Crystal  Theory  Remark  Work of interfacial separation [J m-2]
cubic RbCaF3(100) deposited on cubic Si(110), coincidence cell 2  ML-r2SCAN+rVV10  this method failed a lab check  0.6
P42/mnm TaO2(100) on Fd-3m Si(100), fit 2  ML-r2SCAN+rVV10  this method failed a lab check  1.6
cubic YNiSb(110) deposited on monoclinic Hf2Te(100)  ML-r2SCAN+rVV10  this method failed a lab check  1.8
trigonal Ta2C(0001) deposited on hexagonal InN(11-20)  ML-r2SCAN+rVV10  this method failed a lab check  4.0
trigonal Pr2O2S(0001) deposited on cubic KMgF3(100)  ML-r2SCAN+rVV10  this method failed a lab check  0.8
cubic NbIr3(100) deposited on monoclinic ZnSiO3(110)  ML-r2SCAN+rVV10  this method failed a lab check  2.1
cubic LaRu2(110) deposited on tetragonal CuGaSe2(110)  ML-r2SCAN+rVV10  this method failed a lab check  2.3
cubic SrF2(110) deposited on cubic SrO(100), coincidence cell 2  ML-r2SCAN+rVV10  this method failed a lab check  0.7